Estimates, from a fitted model

For each compound: ML-estimated band gap [eV]; ML-estimated Young's modulus [GPa]
diarsenic pentaselenide (As2Se5) (P2_1/c) 1.8 25
Zr0.11Ti0.89S3 (P2_1/m) 1.1 65
Mg1.07Ga1.3Fe0.64O4 2.6 210
SrHf0.3Ti0.7O3 3.3 260
Al0.9Ga0.1As0.76N0.24 1.6 120
Al1.6ZnGa2.4As4Se (R3m) 1.9 100
Ba2CaPt0.15Pd2.85O6 1.5 71
Cs2Sb2PtS6 1.6 27
Cs3HO 2.6 16
Zn2SiMoO7 (P2_1) 3.8 90
Al0.21Ga0.79As 1.7 110
P9Au8S 1.0 71
Sr0.75Eu0.25In2As2 0.24 71
Ge0.3Sn0.7O2 3.9 280
Tb4Sn(SO)4 2.2 120
P2S5 3.1 21
Na2ZnSnSe4 2.0 29
Ge0.43Sn0.57Sb2Te4 (R-3m) 0.37 48
K4MnI6 (R-3c) 4.0 17
KGa(NH2)4 4.1 36
La20Mo12Br2.4Cl1.6O63 3.1 100
Ba0.96Sr0.04SiO3 6.5 90
BaSn0.89Cr0.11O3 3.1 220
Dy2PtN2O2 1.0 200
Ba2ZnN4 1.2 66
RbCeCdSe3 2.3 35
Tb(AgTe)3 0.60 43
EuZnGeO4 2.9 90
Lu0.37Pr0.63PO4 7.6 150
Sn2Bi2Te4Se 0.32 48
Sr0.18Pb0.82Se 0.67 66
AgSe2Dy 1.8 62